- Mg5Te4 (C2/m): ML-r²SCAN vibrational free energy F_vib at T = 200 K -3.7 meV per atom